Estimated by a model fitted to DFT

{"formula": "monoclinic HfO2", "sg": "P21/c", "case": "single Ag atom replacing Hf paired with an extra Be atom between lattice sites at nearest-neighbour distance", "xc": "estimated HSE06", "binding energy (attraction positive) for Ag_Hf(-3) + Be_i(0) → Ag_Hf–Be_i(-3) [eV]": 0.79}
{"formula": "wurtzite GaN", "case": "S on the N site paired with a F_i interstitial", "xc": "surrogate HSE06", "energy released by the reaction S_N(+1) + F_i(+1) → S_N–F_i(+2) [eV]": -0.28}
{"formula": "4H-SiC", "case": "one In atom in place of a host Si atom as a nearest neighbour of a single Pd atom replacing C", "xc": "ML-HSE06", "fixed-charge binding energy for In_Si(-1) + Pd_C(+1) → In_Si–Pd_C(0) [eV]": 1.03}